Predictions of a model fitted to DFT for materials that may not exist.

When crystalline W3Rh on amorphous HfO2 with 4.5 O/nm² between them is calculated with ML-r²SCAN (remark: a learned potential made the glass; this method failed a lab check), the effective work function is 4.50 eV. We ran ML-r²SCAN on Ga6FeCu2Ni2 (P-6) and found that its plasma frequency is 3.55 eV.